# Learned estimates of DFT results

RbBa2Pa2TaO10 [P4/mmm] by ML-DFT-r2SCAN → m_e* 10.4 m_e
Cs3PO(BaO3)(O2)2 [Cm] by ML-DFT-r2SCAN → m_e* 6.6 m_e
RbMnGe3Br12 [P-1] by ML-r²SCAN+U+rVV10 → m_e* 4.6 m_e
MoTaSr2O6 [I4/m, no. 87] by ML-DFT-r2SCAN → m_e* 0.72 m_e
CoBiCl6 [C2/m, no. 12] by ML-r²SCAN+U → m_e* 9.6 m_e
AlBa3Sb3 [R-3, no. 148] by ML-r²SCAN+rVV10 → m_e* 0.69 m_e
SrWON2 [Cm] by ML-DFT-r2SCAN → m_e* 0.62 m_e
SrCs2At2Cl2 [P2, no. 3] by ML-r²SCAN+rVV10 → m_e* 0.37 m_e
PbTa2URb2O11 [C2/m, no. 12] by ML-DFT-r2SCAN → m_e* 6.5 m_e
Mg3Ca4SrN8 [C2/m, no. 12] by ML-DFT-r2SCAN → m_e* 1.01 m_e
Sr2CoO6H6 [P21/c, no. 14] by ML-r²SCAN+U → m_e* 13.8 m_e
LiWVO6 [P21/c] by ML-DFT-r2SCAN → m_e* 7.6 m_e
NaAl(PO4)F [C2/c] by ML-DFT-r2SCAN → m_e* 0.49 m_e
ordered K1.75Na0.25Li2SiO4 [P21/c, no. 14] by ML-DFT-r2SCAN → m_e* 0.54 m_e
Fe2AgRbF8 [P-3, no. 147] by ML-r²SCAN+U+rVV10 → m_e* 32 m_e
Cd2BiNaO4 [P-1, no. 2] by ML-DFT-r2SCAN → m_e* 0.63 m_e
SbNp3O8 [Cmmm] by ML-DFT-r2SCAN → m_e* 9.1 m_e
Pd2CaRb2O6 [C2/m, no. 12] by ML-DFT-r2SCAN → m_e* 2.18 m_e
Ba3B2Se6 [C2/c] by ML-r²SCAN+rVV10 → m_e* 1.43 m_e
Cs2TiI2Br4 [I4/mmm] by ML-r²SCAN+rVV10 → m_e* 2.8 m_e
TaHfInO6 [P-31c, no. 163] by ML-DFT-r2SCAN → m_e* 0.69 m_e
Ba2PbN2BrCl [Cm, no. 8] by ML-r²SCAN+rVV10 → m_e* 0.53 m_e
BeCs4Sb2 [R-3m, no. 166] by ML-r²SCAN+rVV10 → m_e* 0.31 m_e
K2Na3As3O10 [C2/c] by ML-DFT-r2SCAN → m_e* 0.52 m_e